Neural-network predictions for possibly hypothetical materials:

[ML-r2SCAN+U] K2WBr4F2 (space group C2/m), 300 K: lattice thermal conductivity without isotope scattering = 0.7 W/(m K)
[ML-DFT-r2SCAN] Na4InIr3S8 (space group R-3m): κ_L (avg., isotopically pure, 300 K, r2SCAN-BTE) = 5 W/(m K)
[ML-r2SCAN+U] Cu2FeAlO4 (space group R-3m), at 300 K: lattice thermal conductivity without isotope scattering = 31 W/(m K)
[ML-r2SCAN+rVV10] lithium silver copper sulfide (Li2AgCuS2) (space group Ibam), 300 K: lattice thermal conductivity without isotope scattering = 1.3 W/(m K)
[ML-r2SCAN+U] strontium zinc tungsten oxide (Sr2ZnWO6) (space group P21/c), 300 K: lattice thermal conductivity without isotope scattering = 2.6 W/(m K)
[ML-DFT-r2SCAN] yttrium indium selenide (Y3In5Se12) (space group Ia-3d): κ_L (avg., isotopically pure, 300 K, r2SCAN-BTE) = 0.9 W/(m K)
[ML-r2SCAN+U] calcium yttrium lutetium oxide (Ca2Y3Lu3O12) (space group C2/m), 300 K: lattice thermal conductivity without isotope scattering = 5 W/(m K)
[ML-r2SCAN+U] KNa3Fe2P2C2O14 (space group I-42m), at 300 K: lattice thermal conductivity without isotope scattering = 1.3 W/(m K)
[ML-r2SCAN+rVV10] cadmium calcium sulfide (CdCa3S4) (space group P-62m): κ_L (avg., isotopically pure, 300 K, r2SCAN-BTE) = 4 W/(m K)
[ML-DFT-r2SCAN] Nd2(CN2)3 (space group C2/m): κ_L (avg., isotopically pure, 300 K, r2SCAN-BTE) = 8 W/(m K)
[ML-DFT-r2SCAN] SrAc2Y2Ge3O13 (space group P-1): κ_L (avg., isotopically pure, 300 K, r2SCAN-BTE) = 1.8 W/(m K)
[ML-DFT-r2SCAN] potassium sodium silver oxide (K8Na3Ag21O16) (space group P-1), 300 K: lattice thermal conductivity without isotope scattering = 0.7 W/(m K)
[ML-r2SCAN+rVV10] HgO (space group P3221), at 300 K: lattice thermal conductivity without isotope scattering = 2.5 W/(m K)
[ML-r2SCAN+rVV10] lithium thallium zirconium sulfide (LiTl3Zr2S6) (space group P-1): κ_L (avg., isotopically pure, 300 K, r2SCAN-BTE) = 0.7 W/(m K)
[ML-r2SCAN+rVV10] RbKSiSe3 (space group C2/m), temperature: 300: κ_L (avg., isotopically pure, 300 K, r2SCAN-BTE) = 0.5 W/(m K)
[ML-DFT-r2SCAN] Sc2TaTi3AlO13 (space group P1), temperature: 300: κ_L (avg., isotopically pure, 300 K, r2SCAN-BTE) = 4 W/(m K)